compound & symmetry & method & result \\
\hline
Ag(001) on ZnAl2O4(001) (spinel structure) & - & ML-r2SCAN+rVV10 with HSE06 band edges & n-type barrier height 2.3 eV \\
orthorhombic YZr₂N₃ & Immm, No. 71 & ML-r2SCAN+rVV10 & G 161 GPa \\